Estimated by a model fitted to DFT

Mn5Si3-type Ti₅Si₃ (0001) on monoclinic TaTe₂ (201̄) by ML-predicted r2SCAN+rVV10 => work of separation 1.9 J m⁻²
cubic PbS (111) on rhombohedral RbDyS₂ (0001) by ML-predicted r2SCAN+rVV10 => work of separation 0.8 J m⁻²
orthorhombic HfTe₅ (010) on orthorhombic ZrPtGe (001) by ML-predicted r2SCAN+rVV10 => work of separation 1 J m⁻²
tetragonal Mo₂N (001) on cubic YPt₃ (100) by ML-predicted r2SCAN+rVV10 => work of separation 4.1 J m⁻²
Pm-3m MgAg(110) on Pmc21 InGaN2(100) [wurtzite (11-20)] by ML-predicted r2SCAN+rVV10 (remark: this method failed a lab check: work of separation) => work of separation 2.1 J m⁻²
F-43m BP(110) on Fm-3m Xe(100) by ML-predicted r2SCAN+rVV10 => work of separation 0.2 J m⁻²
P63/mmc Er(0001) on I4/mmm Sm2O2Te(101) by ML-predicted r2SCAN+rVV10 (remark: this method failed a lab check: work of separation) => work of separation 2.1 J m⁻²
cubic antiperovskite Sr₃BiN (110) on cubic Bi₂Sn₂O₇ (110) by ML-predicted r2SCAN+rVV10 => work of separation 1.3 J m⁻²
orthorhombic TiSi (001) on cubic SrTl (110) by ML-predicted r2SCAN+rVV10 => work of separation 1.6 J m⁻²
orthorhombic PtSi (100) on orthorhombic Pt₂Ge₃ (100) by ML-predicted r2SCAN+rVV10 => work of separation 2.9 J m⁻²
Fd-3m LiGa(111) on P3121 BaZnO2(0001) by ML-predicted r2SCAN+rVV10 (remark: this method failed a lab check: work of separation) => work of separation 1 J m⁻²
orthorhombic Nb₃B₄ (101) on trigonal PtSe₂ (0001) by ML-predicted r2SCAN+rVV10 => work of separation 1.8 J m⁻²
Pnma SrZrO3(010) on R-3m LiCoO2(10-14) by ML-predicted r2SCAN+rVV10 => work of separation 2.1 J m⁻²
body-centered cubic Na (100) on D0a Cu₃Al (021) by ML-predicted r2SCAN+rVV10 => work of separation 1.3 J m⁻²
orthorhombic BaPd (111) on tetragonal CoSn₂ (101) by ML-predicted r2SCAN+rVV10 => work of separation 1.5 J m⁻²
Pnma NiSi(001) on R-3m As(0001) by ML-predicted r2SCAN+rVV10 => work of separation 1.4 J m⁻²